Estimates for ideal, clean interfaces

HoHg(111) deposited on potassium sulfide (111)
functional: ML-estimated r²SCAN+rVV10
remark: this method failed a lab check: work of separation
work of separation W_sep: 1.01 J/m^2

Pnma PdGe(101) on I4/mmm Sr4As2O(001)
functional: ML-estimated r²SCAN+rVV10
remark: this method failed a lab check: work of separation
work of separation W_sep: 1.23 J/m^2

gallium selenide (0001) [P6_3/mmc] deposited on magnesium metagermanate (11-1)
functional: ML-estimated r²SCAN+rVV10
work of separation W_sep: 0.37 J/m^2

cubic tantalum nitride (100) deposited on gallium(II) sulfide (0001)
functional: ML-estimated r²SCAN+rVV10
remark: this method failed a lab check: work of separation
work of separation W_sep: 0.99 J/m^2

niobium diarsenide (10-1) deposited on scandium monogermanide (111)
functional: ML-estimated r²SCAN+rVV10
work of separation W_sep: 1.72 J/m^2

Fm-3m Au(110) on P21/c MoO2(10-1)
functional: ML-estimated r²SCAN+rVV10
work of separation W_sep: 0.78 J/m^2

barium tritelluride (101) deposited on magnesium stannide (111)
functional: ML-estimated r²SCAN+rVV10
work of separation W_sep: 0.75 J/m^2

Cu3Au(111)/sodium fluoride (110)
functional: ML-estimated r²SCAN+rVV10
remark: this method failed a lab check: a work of adhesion's change between two substrates
work of separation W_sep: 0.58 J/m^2